Estimates for ideal, clean interfaces

compound & method & remark & work of separation [J/m2] \\
\hline
Pm-3m FeRh(100) on top of Pm-3m ScPd$_3$(100) & ML-r2SCAN+rVV10 & - & 3.9 \\
Pnma SrRuO$_3$(010) on top of Fm-3m SrPo(100) & ML-r2SCAN+rVV10 & this method failed a lab check: work of separation & 1.2 \\
P4$_2$/mnm MoO$_2$(101) on top of P-3m1 Co$_2$AlSi$_2$(01-11) & ML-r2SCAN+rVV10 & - & 2.1 \\
P6$_3$/mmc AlTi$_4$N$_3$(0001) on top of P6/mmm ZrB$_2$(10-11) & ML-r2SCAN+rVV10 & - & 4.1 \\
Im-3m Mo(110) on top of Fm-3m Al(100) & ML-r2SCAN+rVV10 & - & 4.3 \\
Mg(0001) bonded to B-ended rhombohedral MoB2-structured MoB$_2$(0001) & ML-r2SCAN+rVV10 & this method has passed no lab check, and failed one on pairs that react & 2.9 \\
Cmcm VB(010) on P42/mnm IrO2(100) & ML-r2SCAN+rVV10 & - & 5.4 \\
Pb(111) bonded to rock salt-structured HfN(110) & ML-r2SCAN+rVV10 & this method has passed no lab check, and failed one on pairs that react & 2 \\
Bi(0001) bonded to rock salt-structured LiCl(001) & ML-r2SCAN+rVV10 & this method failed a lab check: a work of adhesion's change between two substrates & 0.2 \\
Pnma LaScO$_3$(100) on top of Pm-3m PbTiO$_3$(100) & ML-r2SCAN+rVV10 & - & 1.6 \\
P6/mmm NbAu$_2$(10-10) on top of Pmmn Cu$_3$Sn(100) & ML-r2SCAN+rVV10 & - & 3.5 \\
Cmcm TlI(001) on top of R-3m RbNdSe$_2$(10-14) & ML-r2SCAN+rVV10 & - & 0.4 \\
R-3m PdCoO$_2$(01-12) on top of P6$_3$/mmc WS$_2$(0001) & ML-r2SCAN+rVV10 & this method failed a lab check: work of separation & 0.6 \\
P6$_3$/mmc Tc(10-10) on top of Fd-3m YRh$_2$(100) & ML-r2SCAN+rVV10 & - & 3.8 \\
P6$_3$/mmc Mg(0001) on top of R-3m KPrO$_2$(0001) & ML-r2SCAN+rVV10 & this method failed a lab check: work of separation & 0.3 \\
Aea2 Si$_2$CN$_4$(100) on top of Fm-3m Rb$_2$O(111) & ML-r2SCAN+rVV10 & - & 0.5 \\
Fm-3m YSe(100) on top of I-4 Zr$_3$Te(110) & ML-r2SCAN+rVV10 & - & 1.8 \\
Mo(110) bonded to ZrO$_2$(001) (baddeleyite type) & ML-r2SCAN+rVV10 & this method failed a lab check: a work of adhesion's change between two substrates & 2.2 \\
P-3m1 Ba5Nb4O15(0001) on R-3m LiCoO2(0001) & ML-r2SCAN+rVV10 & - & 2 \\
Pm-3m SrTiO$_3$(110) on top of P4$_2$/mnm MgF$_2$(110) & ML-r2SCAN+rVV10 & - & 0.9 \\
R3m NiS(11-20) on top of I4/mmm NbGa$_3$(001) & ML-r2SCAN+rVV10 & - & 2.3 \\
P-31m Ta2N(10-10) on P-6m2 TaN(11-20) & ML-r2SCAN+rVV10 & - & 4.5 \\
R-3m RbErO$_2$(0001) on top of F-43m AlSb(111)A & ML-r2SCAN+rVV10 & - & 0.3 \\
I4/mmm ZrAl3(001) on I4/mmm Ba2ZrS4(001) & ML-r2SCAN+rVV10 & this method failed a lab check: work of separation & 0.8 \\